| formula | symmetry | case | method | remark | result |
|---|---|---|---|---|---|
| GaAl3O6 | P-1, #2 | N at the O position (NO) | ML-r2SCAN with HSE06 band edges | further charges may be stable | acceptor ionization energy (0/1-) 3.1 eV |
| Hf3Zr3Sc2Ir4 | Pmc21, #26 | - | ML-r2SCAN | - | formation energy per atom -0.8 eV atom⁻¹ |
| Cs2Sc2PaTe6 | C2/m | - | ML-r2SCAN+rVV10 | - | electron effective mass m* 1.5 m_0 |
| MnAu5Bi (001) surface | P4/mmm, #123 | - | ML-r2SCAN | - | E_vac − EF 4.4 eV |